Machine-learning estimates, not calculations

crystal	functional	remark	result
tetragonal BiOBr(001) deposited on cubic SrO(100)	ML-r²SCAN+rVV10	-	work of separation (WoS) 0.35 J/m²
hexagonal Ni3N(10-11) deposited on rhombohedral RbTmO2(0001)	ML-r²SCAN+rVV10	this method failed a lab check: work of separation	work of separation (WoS) 0.59 J/m²
Pm-3m RbAu(110) on P3121 BaZnO2(10-12)	ML-r²SCAN+rVV10	-	work of separation (WoS) 0.77 J/m²
cubic FeCo(110) deposited on orthorhombic V3B4(110)	ML-r²SCAN+rVV10	-	work of separation (WoS) 4.52 J/m²
hexagonal Be(0001) deposited on cubic MgAu(110)	ML-r²SCAN+rVV10	-	work of separation (WoS) 2.22 J/m²
rhombohedral CdCN2(01-12) deposited on SiO2(001) (P4_12_12)	ML-r²SCAN+rVV10	-	work of separation (WoS) 1.47 J/m²
BN(110) (zinc blende structure) with an Al(001) overlayer	ML-r²SCAN+rVV10	this method failed its lab check	interfacial cleavage energy 1.18 J/m²
Fm-3m ZrO2(110) on Pbcm TlF(100)	ML-r²SCAN+rVV10	-	work of separation (WoS) 0.68 J/m²
α-MoGe2(001) deposited on rhombohedral BaNiF6(11-20)	ML-r²SCAN+rVV10	this method failed a lab check: work of separation	work of separation (WoS) 2.6 J/m²
cubic CdTe(111)A deposited on paraelectric BaAl2O4(0001)	ML-r²SCAN+rVV10	-	work of separation (WoS) 0.76 J/m²
C15 YNi2(100) deposited on hexagonal Pt2B(0001)	ML-r²SCAN+rVV10	-	work of separation (WoS) 3.96 J/m²
orthorhombic ThSe2(101) deposited on zinc-blende ZnTe(110)	ML-r²SCAN+rVV10	-	work of separation (WoS) 0.45 J/m²
tetragonal TiH2(101) deposited on cubic K2Se(111)	ML-r²SCAN+rVV10	this method failed a lab check: work of separation	work of separation (WoS) 0.31 J/m²
NbSi2(0001) (C40 structure) with a Ga(010) overlayer	ML-r²SCAN+rVV10	this method has passed no lab check, and failed one on pairs that react	interfacial cleavage energy 2.4 J/m²
cubic PbSe(110) deposited on cubic Ag2O(100)	ML-r²SCAN+rVV10	-	work of separation (WoS) 1.17 J/m²
tetragonal Sn(101) deposited on CrB-type TaB(111)	ML-r²SCAN+rVV10	-	work of separation (WoS) 2.4 J/m²